amorphous Sr22Zr12Sb3Te63 was studied in ML-r²SCAN (remark: a learned potential made the glass), where its static dielectric constant equals 21.4.